Q: What does ML-HSE06 + SOC give for the GaAs/SiGe (15.625% Ge) interface (substrate: AlP(001)) (remark: this method failed a lab check)?
A: The valence band discontinuity ΔE$_v$ (positive if higher in GaAs) is 0.31 eV.

Task: estimate the ML-HSE06 + SOC result for the InAlSb (37.5% In)/InGaAs (81.25% In) interface (substrate: GaAs(001)) (remark: this method failed a lab check).
Answer: valence band discontinuity ΔE$_v$ (positive if higher in In$_{0.375}$Al$_{0.625}$Sb) 0.75 eV

Q: What does ML-HSE06 + SOC give for the AlInN (25% Al)/AlGaN (31.25% Al) interface (substrate: Al$_{0.0625}$Ga$_{0.9375}$N(0001)) (remark: this method failed a lab check)?
A: The valence band discontinuity ΔE$_v$ (positive if higher in Al$_{0.25}$In$_{0.75}$N) is 0.72 eV.

Task: estimate the ML-HSE06 + SOC result for the Al$_{0.25}$Ga$_{0.75}$As$_{0.6875}$P$_{0.3125}$/ZnSe interface (substrate: GaAs(110)) (remark: this method failed a lab check).
Answer: valence band discontinuity ΔE$_v$ (positive if higher in Al$_{0.25}$Ga$_{0.75}$As$_{0.6875}$P$_{0.3125}$) 0.76 eV

Q: What does ML-HSE06 + SOC give for the In$_{0.25}$Al$_{0.25}$Ga$_{0.5}$As/InAlP (93.75% In) interface (substrate: InP(001)) (remark: this method failed a lab check)?
A: The valence band discontinuity ΔE$_v$ (positive if higher in In$_{0.25}$Al$_{0.25}$Ga$_{0.5}$As) is 0.42 eV.

Q: What does ML-HSE06 + SOC give for the GaAsSb (50% Sb)/InAlAs (37.5% In) interface (substrate: GaSb(001)) (remark: this method failed a lab check)?
A: The valence band discontinuity ΔE$_v$ (positive if higher in GaAs$_{0.5}$Sb$_{0.5}$) is 0.57 eV.

Q: What does ML-HSE06 + SOC give for the Al$_{0.75}$Ga$_{0.25}$As$_{0.875}$P$_{0.125}$/In$_{0.3125}$Ga$_{0.6875}$As$_{0.125}$P$_{0.875}$ interface (substrate: GaAs(001)) (remark: this method failed a lab check)?
A: The valence band discontinuity ΔE$_v$ (positive if higher in Al$_{0.75}$Ga$_{0.25}$As$_{0.875}$P$_{0.125}$) is -0.11 eV.

Q: What does ML-HSE06 + SOC give for the HgCdS (31.25% Hg)/In$_{0.875}$Ga$_{0.125}$As$_{0.625}$P$_{0.375}$ interface (substrate: Zn$_{0.375}$Cd$_{0.625}$Se(001)) (remark: this method failed a lab check)?
A: The valence band discontinuity ΔE$_v$ (positive if higher in Hg$_{0.3125}$Cd$_{0.6875}$S) is -0.88 eV.